Task: estimate the ML-HSE06 + spin-orbit coupling result for the AlP₀.₉₃₇₅As₀.₀₆₂₅–GaP₀.₇₅As₀.₂₅ heterointerface on a (001) GaAs₀.₆₂₅P₀.₃₇₅ substrate (remark: this method failed a lab check).
Answer: valence-band edge of AlAs₀.₀₆₂₅P₀.₉₃₇₅ above that of GaAs₀.₂₅P₀.₇₅ -0.69 eV

Q: What does ML-HSE06 + spin-orbit coupling give for In0.8125Al0.1875Sb/In0.75Ga0.25P on InSb(110) (remark: this method failed a lab check)?
A: The valence-band edge of In₀.₈₁₂₅Al₀.₁₈₇₅Sb above that of In₀.₇₅Ga₀.₂₅P is 0.26 eV.

Q: What does ML-HSE06 + spin-orbit coupling give for the InSb₀.₂₅As₀.₇₅–In₀.₈₇₅Ga₀.₁₂₅As₀.₈₇₅Sb₀.₁₂₅ heterointerface on a (001) InP substrate (remark: this method failed a lab check)?
A: The valence-band edge of InAs₀.₇₅Sb₀.₂₅ above that of In₀.₈₇₅Ga₀.₁₂₅As₀.₈₇₅Sb₀.₁₂₅ is 0.20 eV.

Q: What does ML-HSE06 + spin-orbit coupling give for the Ge₀.₀₉₃₇₅Si₀.₉₀₆₂₅–Ge₀.₁₅₆₂₅Si₀.₈₄₃₇₅ heterointerface on a (001) GaAs substrate (remark: this method failed a lab check)?
A: The valence-band edge of Si₀.₉₀₆₂₅Ge₀.₀₉₃₇₅ above that of Si₀.₈₄₃₇₅Ge₀.₁₅₆₂₅ is -0.03 eV.

Q: What does ML-HSE06 + spin-orbit coupling give for the GaSb₀.₅As₀.₅–Al₀.₆₂₅Ga₀.₃₇₅As₀.₇₅Sb₀.₂₅ heterointerface on a (001) GaAs substrate (remark: this method failed a lab check)?
A: The valence-band edge of GaAs₀.₅Sb₀.₅ above that of Al₀.₆₂₅Ga₀.₃₇₅As₀.₇₅Sb₀.₂₅ is 0.56 eV.

Task: estimate the ML-HSE06 + spin-orbit coupling result for the GaSb₀.₇₅As₀.₂₅–AlSb₀.₇₅As₀.₂₅ heterointerface on a (001) In₀.₁₂₅Ga₀.₈₇₅As substrate (remark: this method failed a lab check).
Answer: valence-band edge of GaAs₀.₂₅Sb₀.₇₅ above that of AlAs₀.₂₅Sb₀.₇₅ 0.45 eV

Task: estimate the ML-HSE06 + spin-orbit coupling result for the Cd₀.₇₅Zn₀.₂₅Se–Mg₀.₅₆₂₅Hg₀.₄₃₇₅Se heterointerface on a (001) GaSb substrate (remark: this method failed a lab check).
Answer: valence-band edge of Zn₀.₂₅Cd₀.₇₅Se above that of Hg₀.₄₃₇₅Mg₀.₅₆₂₅Se 0.13 eV

Task: estimate the ML-HSE06 + spin-orbit coupling result for In0.75Ga0.25As/Hg0.375Mg0.625Se on InP(001) (remark: this method failed a lab check).
Answer: valence-band edge of In₀.₇₅Ga₀.₂₅As above that of Hg₀.₃₇₅Mg₀.₆₂₅Se 0.95 eV

Task: estimate the ML-HSE06 + spin-orbit coupling result for the Cd₀.₅₆₂₅Zn₀.₄₃₇₅Se–Zn₀.₆₈₇₅Cd₀.₃₁₂₅S₀.₂₅Te₀.₇₅ heterointerface on a (001) CdS substrate (remark: this method failed a lab check).
Answer: valence-band edge of Zn₀.₄₃₇₅Cd₀.₅₆₂₅Se above that of Zn₀.₆₈₇₅Cd₀.₃₁₂₅S₀.₂₅Te₀.₇₅ -0.80 eV

Task: estimate the ML-HSE06 + spin-orbit coupling result for the Ge₀.₈₇₅Si₀.₁₂₅–Si₀.₂₁₈₇₅Ge₀.₇₅Sn₀.₀₃₁₂₅ heterointerface on a (110) Ge substrate (remark: this method failed a lab check).
Answer: valence-band edge of Si₀.₁₂₅Ge₀.₈₇₅ above that of Si₀.₂₁₈₇₅Ge₀.₇₅Sn₀.₀₃₁₂₅ 0.04 eV

Task: estimate the ML-HSE06 + spin-orbit coupling result for the Ga₀.₂₅Al₀.₇₅Sb–Al₀.₅₆₂₅Ga₀.₄₃₇₅As₀.₅Sb₀.₅ heterointerface on a (001) In₀.₈₇₅Al₀.₁₂₅As substrate (remark: this method failed a lab check).
Answer: valence-band edge of Al₀.₇₅Ga₀.₂₅Sb above that of Al₀.₅₆₂₅Ga₀.₄₃₇₅As₀.₅Sb₀.₅ 0.20 eV

Q: What does ML-HSE06 + spin-orbit coupling give for the Ge–GaSb₀.₆₂₅As₀.₃₇₅ heterointerface on a (001) GaAs substrate (remark: this method failed a lab check)?
A: The valence-band edge of Ge above that of GaAs₀.₃₇₅Sb₀.₆₂₅ is -0.18 eV.

Q: What does ML-HSE06 + spin-orbit coupling give for the Ga₀.₃₁₂₅Al₀.₆₈₇₅As–MgTe₀.₀₆₂₅S₀.₉₃₇₅ heterointerface on a (001) Si₀.₀₃₁₂₅Ge₀.₉₆₈₇₅ substrate (remark: this method failed a lab check)?
A: The valence-band edge of Al₀.₆₈₇₅Ga₀.₃₁₂₅As above that of MgS₀.₉₃₇₅Te₀.₀₆₂₅ is 1.61 eV.

Task: estimate the ML-HSE06 + spin-orbit coupling result for the Ge₀.₂₅Si₀.₇₅–Sn₀.₁₂₅Si₀.₈₇₅ heterointerface on a (001) Si₀.₈₇₅Sn₀.₁₂₅ substrate (remark: this method failed a lab check).
Answer: valence-band edge of Si₀.₇₅Ge₀.₂₅ above that of Si₀.₈₇₅Sn₀.₁₂₅ -0.03 eV

Q: What does ML-HSE06 + spin-orbit coupling give for the InP–Ga₀.₅₆₂₅In₀.₄₃₇₅As heterointerface on a (001) GaSb substrate (remark: this method failed a lab check)?
A: The valence-band edge of InP above that of In₀.₄₃₇₅Ga₀.₅₆₂₅As is -0.42 eV.

Q: What does ML-HSE06 + spin-orbit coupling give for AlSb/Cd0.5625Mg0.4375S0.1875Se0.8125 on Ge(110) (remark: this method failed a lab check)?
A: The valence-band edge of AlSb above that of Cd₀.₅₆₂₅Mg₀.₄₃₇₅S₀.₁₈₇₅Se₀.₈₁₂₅ is 1.96 eV.